Cmcm LaRh (010)/Cmc21 MoP2 (010) interface; ML-r²SCAN+rVV10 (remark: this method failed a lab check); work of interfacial separation 2.08 J/m2
Cu in Fm-3m, dilute Ir solute; ML-r2SCAN meta-GGA; solution enthalpy referenced to the pure solute element 0.34 eV
Ac3InN in Pm-3m, neutral Ac vacancy, Ac-rich; ML-r²SCAN+rVV10; energy of formation 1.75 eV
Ti2AlBe in P63/mmc, No. 194, Be vacancy hopping, path: the easiest; ML-r²SCAN on a learned potential's paths; diffusion energy barrier 1.43 eV
Ba21OSe6Te8F12 in P-31m, No. 162; ML-HSE06 hybrid DFT; estimated E_gap 2.77 eV
RbTl(SO4)2 in C2/m, No. 12; ML-r2SCAN meta-GGA; hole effective mass 3.9 m_0
In3Ni4Sn2 in C2/m, No. 12; ML-r2SCAN meta-GGA; plasma frequency 4.95 eV
Hf2Co4ZnAl in P-3m1, No. 164; ML-r2SCAN meta-GGA; plasma frequency 2.69 eV